# Values estimated by a neural network (not simulated directly)

[ML-r²SCAN] Ag2 Ge1 S3 Se1 Zn1 [Cm, #8]: estimated bandgap energy = 0.79 eV
[ML-r2SCAN+rVV10] Se3 Sn4 Te5 [Cm, #8]: estimated bandgap energy = 0.00 eV